Surrogate-model predictions

| Formula | Theory | Remark | Interface separation energy [J/m^2] |
|---|---|---|---|
| Pm-3n Nb3Pt(100) on R-3m SrSn2As2(0001) | surrogate r2SCAN+rVV10 | - | 2.2 |
| cubic V3Sn (100) deposited on hexagonal ScB2 (11-20) | surrogate r2SCAN+rVV10 | - | 4.1 |
| trigonal NiTe2 (0001) deposited on α-Ga (100) | surrogate r2SCAN+rVV10 | - | 0.7 |
| hexagonal MgB2 (10-11) deposited on rhombohedral SrNiF6 (11-20) | surrogate r2SCAN+rVV10 | this method failed a lab check: work of separation | 5.2 |